Machine-learning estimates, not calculations

Within ML-predicted r²SCAN+rVV10, rhombohedral NaHF2(01-12)/cubic CsPbBr3(110) is found to have an interfacial work of separation of 0.28 J/m^2.
Within ML-predicted r²SCAN+rVV10, hexagonal PtSn(10-10)/tetragonal BaWO4(001) (remark: this method failed a lab check: work of separation) is found to have an interfacial work of separation of 0.46 J/m^2.